Estimated by a model fitted to DFT

wurtzite GaN [P63mc], As on Ga's site next to Ca on Ga's site by estimated HSE06 (remark: shallow levels aren't counted) → +1/-1 thermodynamic level below the CBM 0.26 eV
corundum (Al2O3), As at a site normally held by O and one Ga atom in place of a host Al atom side by side by estimated HSE06 (remark: shallow levels aren't counted) → energy of the -1/-3 transition below the conduction band bottom 0.41 eV
alpha-quartz SiO2 [P3221], defect pair of a substitutional Zn impurity at the Si site and a vanadium interstitial by ML-estimated HSE06 hybrid DFT (remark: shallow levels aren't counted) → transition level below conduction band (-1/-2) 0.06 eV
bixbyite In2O3 [Ia-3], complex of a calcium atom occupying an indium site and an extra, interstitial oxygen atom by surrogate HSE06 (remark: shallow levels aren't counted) → +2/+1 transition level relative to the CBM (downward) 2.42 eV